Learned estimates of DFT results for possibly hypothetical materials (not calculations)

We ran ML-r2SCAN+rVV10 on InP (110) [F-43m] on a Ge (100) [Fd-3m] substrate (remark: this method failed a lab check) and found that its work of separation is 1.43 J/m².
When (Al,Y)Ox-inserted amorphous SiO2/HfO2 at a cation dose of 10.9×10¹⁴ cm⁻² (50% Al, 50% Y) is calculated with ML-r²SCAN (remark: a learned potential made the glass; this method failed a lab check; the HfO2 is largely crystalline), the threshold shift is -0.171 V.